# Neural-network predictions for materials that may not exist

When ZnCl2 in P42/nmc is calculated with ML-r²SCAN+rVV10 shifted to the HSE06 gap, the estimated energy difference ΔE (absorption onset minus band gap) is 0.05 eV.